Estimated by a model fitted to DFT

[ML-estimated HSE06] A-La2O3, extra N atom between lattice sites and interstitial H side by side (remark: shallow levels aren't counted): transition level above valence band (+3/+2) = 1.7 eV
[ML-HSE06] Ga2O3, interstitially diffusing Pd in charge state +2, β-phase: migration enthalpy = 0.92 eV